Machine-learning estimates, not calculations

Formula; Space group; Case; Functional; Remark; Result
4H-SiC; P63mc; N_i defect immediately neighbouring one Be atom in an interstitial position; ML-predicted HSE06; shallow levels aren't counted; (+2/+1) level measured from the valence band maximum 0.2 eV
hafnon, HfSiO4; -; 1NN complex of Cd on the Si sublattice with Si occupying one Hf site; ML-predicted HSE06; shallow levels aren't counted; +2/+1 thermodynamic level (from VBM) 0.29 eV
α-Al2O3; -; nearest-neighbor pair of a Cu_i interstitial and C at an O site; surrogate HSE06; shallow levels aren't counted; +4/+3 level relative to the VBM 1.91 eV
wurtzite AlN; -; As_N-Sn_Al complex; estimated HSE06; shallow levels aren't counted; ε(+1/-1) above the valence band maximum 4.29 eV
bixbyite In2O3; Ia-3; N substituting for O next to Se occupying one O site; ML-predicted HSE06; shallow levels aren't counted; +1/-1 ionization level above the VBM 2.21 eV
α-quartz SiO2; -; single Y atom replacing Si and C occupying one O site on neighbouring sites; estimated HSE06; shallow levels aren't counted; transition level above valence band (-1/-2) 5.83 eV
wurtzite GaN; P63mc; S occupying one N site next to an interstitial Mn atom; ML-HSE06; shallow levels aren't counted; ε(+4/+3) above the valence band maximum 0.17 eV
monoclinic HfO2; P21/c; Ti_Hf-W_Hf pair; ML-estimated HSE06; shallow levels aren't counted; ε(0/-1) above the valence band maximum 3.81 eV
monoclinic ZrO2; P21/c; W_Zr substitutional defect in the first coordination shell of the Al_Zr substitutional defect; ML-HSE06; shallow levels aren't counted; ε(0/-1) above the valence band maximum 3.8 eV